According to ML-r2SCAN+rVV10 with HSE06 band edges, Pm-3m CsBr(110) on F-43m CdS(110) has a barrier height for holes going from CsBr to CdS of -1.01 eV.
According to ML-r2SCAN+D3, amorphous Si14Ge7Se50Te29 (remark: a learned potential made the glass) has a formation energy per atom (ΔEf) of -0.15 eV per atom.